Neural-network predictions for known or invented materials

Q: What does ML-r2SCAN give for CaNi₁₂B₆ [R3̄m, #166]?
A: The electrical resistivity at 300 K is 23 μΩ-cm.

Q: What does ML-r2SCAN give for Al₃Ga₉Ag₃₂ [I4/mcm, #140]?
A: The electrical resistivity at 300 K is 15 μΩ-cm.

Q: What does ML-r2SCAN give for BaW₂ [P6/mmm, #191]?
A: The electrical resistivity at 300 K is 44 μΩ-cm.

Task: estimate the ML-r2SCAN result for Zr₄C₂Te [R3̄m, #166].
Answer: electrical resistivity at 300 K 43 μΩ-cm

Q: What does ML-r2SCAN give for Mn3SnGe2 [P4/mmm]?
A: The electrical resistivity at 300 K is 30 μΩ-cm.

Task: estimate the ML-r2SCAN result for Pt6Pd5As [C2/m].
Answer: electrical resistivity at 300 K 31 μΩ-cm

Task: estimate the ML-r2SCAN result for Y₆ZrCo₃B₃C₃ [Cm, #8].
Answer: electrical resistivity at 300 K 84 μΩ-cm

Q: What does ML-PBEsol give for RhScSi [P-62m]?
A: The electrical resistivity at 300 K is 38 μΩ-cm.

Task: estimate the ML-r2SCAN result for V₉B₄C₁₀ [Pbcn, #60].
Answer: electrical resistivity at 300 K 47 μΩ-cm

Q: What does ML-r2SCAN give for Rh₃SiB [P2₁/m, #11]?
A: The electrical resistivity at 300 K is 45 μΩ-cm.

Q: What does ML-PBEsol give for Ti4C3P [R-3m]?
A: The electrical resistivity at 300 K is 18 μΩ-cm.

Task: estimate the ML-PBEsol result for Fe₃Pd [P4/mmm, #123].
Answer: electrical resistivity at 300 K 4.6 μΩ-cm

Task: estimate the ML-r2SCAN result for ThPd₂Al₂ [P4/nmm, #129].
Answer: electrical resistivity at 300 K 48 μΩ-cm

Task: estimate the ML-r2SCAN result for Ca₄Ac₂TlC₂N₂ [P3̄m1, #164].
Answer: electrical resistivity at 300 K 53 μΩ-cm

Q: What does ML-r2SCAN give for Y₃ZrAs₄ [Cmmm, #65]?
A: The electrical resistivity at 300 K is 21 μΩ-cm.

Q: What does ML-r2SCAN give for Zr₄Ti₆C₃N₂ [R3m, #160]?
A: The electrical resistivity at 300 K is 41 μΩ-cm.

Task: estimate the ML-r2SCAN result for V₅W₅Se₁₈ [P6̄2c, #190].
Answer: electrical resistivity at 300 K 140 μΩ-cm

Task: estimate the ML-r2SCAN result for Mo₃NiC₃ [Cmcm, #63].
Answer: electrical resistivity at 300 K 50 μΩ-cm

Q: What does ML-r2SCAN give for Sc2ZrN3 [P-3m1]?
A: The electrical resistivity at 300 K is 14 μΩ-cm.

Q: What does ML-r2SCAN give for ScFe₃B₄ [Cmcm, #63]?
A: The electrical resistivity at 300 K is 48 μΩ-cm.

Task: estimate the ML-PBEsol result for Hf₃Al₃C [Fd3̄m, #227].
Answer: electrical resistivity at 300 K 132 μΩ-cm

Task: estimate the ML-PBEsol result for Ba₃NTe [P6₃/mmc, #194].
Answer: electrical resistivity at 300 K 102 μΩ-cm

Task: estimate the ML-PBEsol with spin–orbit coupling result for Ca₆Ag₁₆N [Im3̄m, #229].
Answer: electrical resistivity at 300 K 17 μΩ-cm

Task: estimate the ML-r2SCAN result for DyAgSi4 [P2/m].
Answer: electrical resistivity at 300 K 33 μΩ-cm